Surrogate-model predictions

| Compound | Symmetry | Case | Theory | Remark | Result |
|---|---|---|---|---|---|
| InGaZnO4 | P2/m | Lu on In's site next to a vacancy of In, an ordered alloy | ML-HSE06 | - | complex binding energy (neutral defects, positive means attraction) 0.17 eV |
| CdTe | - | Fe$_\text{Cd}$–N$_\text{i}$ complex | ML-estimated HSE06 | - | complex binding energy ((Fe$_\text{Cd}$-N$_\text{i}$)$^{1-}$ formed from Fe$_\text{Cd}^{0}$ + N$_\text{i}^{1-}$, positive means attraction) 0.34 eV |
| cubic diamond (C) | - | Ba$_\text{C}$–Be$_\text{C}$ complex | estimated HSE06 | shallow levels aren't counted | transition level ε(1+/0) measured from the VBM 1.64 eV |
| monoclinic HfZrO$_{4}$ | Pc | F$_\text{O}$–Na$_\text{Zr}$ complex, ordered mixed crystal | estimated HSE06 | - | complex binding energy ((F$_\text{O}$-Na$_\text{Zr}$)$^{0}$ formed from F$_\text{O}^{1+}$ + Na$_\text{Zr}^{1-}$, positive means attraction) 0.88 eV |
| rutile GeO$_{2}$ | P4$_{2}$/mnm | Li$_\text{Ge}$–Cl$_\text{i}$ complex | ML-HSE06 | - | complex binding energy ((Li$_\text{Ge}$-Cl$_\text{i}$)$^{2+}$ formed from Li$_\text{Ge}^{1+}$ + Cl$_\text{i}^{1+}$, positive means attraction) 2.02 eV |
| 4H-SiC | - | Cl$_\text{C}$–Zn$_\text{Si}$ complex | ML-predicted HSE06 | - | complex binding energy ((Cl$_\text{C}$-Zn$_\text{Si}$)$^{0}$ formed from Cl$_\text{C}^{2+}$ + Zn$_\text{Si}^{2-}$, positive means attraction) 3.2 eV |
| polar orthorhombic HfO$_{2}$ | Pca2$_{1}$ | Lu$_\text{Hf}$–N$_\text{i}$ complex | ML-HSE06 | shallow levels aren't counted | transition level ε(1-/2-) measured from the VBM 2.81 eV |
| hexagonal BN | - | Mo$_\text{B}$–Sr$_\text{B}$ complex | ML-estimated HSE06 | - | complex binding energy (neutral defects, positive means attraction) 2.94 eV |